Surrogate-model predictions for known or invented materials.

[an ML model of a dielectric-dependent hybrid + spin-orbit coupling] BiAlxSc1−xO3 (x = 0.75)/PbGeO3 heterojunction (substrate: SrTiO3(001)) (remark: this method failed a lab check): conduction band offset of PbGeO3 with respect to BiAl0.75Sc0.25O3 = -2.07 eV